# Output of a DFT surrogate for possibly hypothetical materials (not simulated directly)

an ML model of a dielectric-dependent hybrid + spin-orbit coupling run on Ba0.5Pb0.5TiO3/CaSnO3 heterojunction, (001) orientation, at the in-plane lattice constant of KTaO3 (remark: this method failed a lab check) finished: electron barrier from the first layer into the second = 0.6 eV
an ML model of a dielectric-dependent hybrid + spin-orbit coupling run on β-Al0.75Ga1.25O3/β-AlIn0.5Ga0.5O3 on β-Al0.75Ga1.25O3(010) (remark: this method failed a lab check) finished: electron barrier from the first layer into the second = -0.9 eV
an ML model of a dielectric-dependent hybrid + spin-orbit coupling run on SrZr0.25Hf0.75O3/BaHf0.75Sn0.25O3 heterojunction, (001) orientation, at the in-plane lattice constant of Sr0.5Pb0.5SnO3 (remark: this method failed a lab check) finished: electron barrier from the first layer into the second = 0.0 eV
an ML model of a dielectric-dependent hybrid + spin-orbit coupling run on β-Al0.5In0.25Ga1.25O3/β-AlIn0.5Ga0.5O3 heterojunction, (010) orientation, at the in-plane lattice constant of β-Ga2O3 (remark: this method failed a lab check) finished: electron barrier from the first layer into the second = -0.2 eV
an ML model of a dielectric-dependent hybrid + spin-orbit coupling run on Ba0.5Pb0.5Hf0.25Ti0.75O3/BaTiO3 on KTaO3(001) (remark: this method failed a lab check) finished: electron barrier from the first layer into the second = 0.0 eV
an ML model of a dielectric-dependent hybrid + spin-orbit coupling run on BaZrO3/La0.5Bi0.5InO3 heterojunction, (001) orientation, at the in-plane lattice constant of LaScO3 (remark: this method failed a lab check) finished: electron barrier from the first layer into the second = -0.2 eV
an ML model of a dielectric-dependent hybrid + spin-orbit coupling run on K0.5Ag0.5SbO3/LaAl0.25Lu0.75O3 heterojunction, (001) orientation, at the in-plane lattice constant of SrZr0.5Ti0.5O3 (remark: this method failed a lab check) finished: electron barrier from the first layer into the second = 3.9 eV
an ML model of a dielectric-dependent hybrid + spin-orbit coupling run on Y0.5Bi0.5ScO3/SrGeO3 on KTaO3(001) (remark: this method failed a lab check) finished: electron barrier from the first layer into the second = -2.8 eV
an ML model of a dielectric-dependent hybrid + spin-orbit coupling run on PbZrO3/CaZr0.5Ge0.5O3 heterojunction, (001) orientation, at the in-plane lattice constant of PbTiO3 (remark: this method failed a lab check) finished: electron barrier from the first layer into the second = 1.8 eV
an ML model of a dielectric-dependent hybrid + spin-orbit coupling run on NaNbO3/SrGeO3 heterojunction, (001) orientation, at the in-plane lattice constant of SrSn0.5Ti0.5O3 (remark: this method failed a lab check) finished: electron barrier from the first layer into the second = -1.0 eV
an ML model of a dielectric-dependent hybrid + spin-orbit coupling run on LaAl0.75Sc0.25O3/LaScO3 heterojunction, (001) orientation, at the in-plane lattice constant of K0.5Ag0.5TaO3 (remark: this method failed a lab check) finished: electron barrier from the first layer into the second = 0.3 eV
an ML model of a dielectric-dependent hybrid + spin-orbit coupling run on KNb0.5Sb0.5O3/LaScO3 heterojunction, (001) orientation, at the in-plane lattice constant of BaTiO3 (remark: this method failed a lab check) finished: electron barrier from the first layer into the second = 2.1 eV
an ML model of a dielectric-dependent hybrid + spin-orbit coupling run on β-(Al0.375Ga0.625)2O3/β-(Al0.75Ga0.25)2O3 heterojunction, (−201) orientation, at the in-plane lattice constant of β-Al0.25Ga1.75O3 (remark: this method failed a lab check) finished: electron barrier from the first layer into the second = 0.6 eV
an ML model of a dielectric-dependent hybrid + spin-orbit coupling run on Sr0.5Pb0.5Hf0.5Sn0.5O3/LaScO3 heterojunction, (001) orientation, at the in-plane lattice constant of BaSn0.5Ge0.5O3 (remark: this method failed a lab check) finished: electron barrier from the first layer into the second = 1.3 eV
an ML model of a dielectric-dependent hybrid + spin-orbit coupling run on LaAlO3/CaZrO3 heterojunction, (001) orientation, at the in-plane lattice constant of BaTiO3 (remark: this method failed a lab check) finished: electron barrier from the first layer into the second = 0.4 eV
an ML model of a dielectric-dependent hybrid + spin-orbit coupling run on β-(Al0.625Ga0.375)2O3/β-Al0.5In0.25Ga1.25O3 heterojunction, (−201) orientation, at the in-plane lattice constant of β-Al1.25In0.25Ga0.5O3 (remark: this method failed a lab check) finished: electron barrier from the first layer into the second = -0.8 eV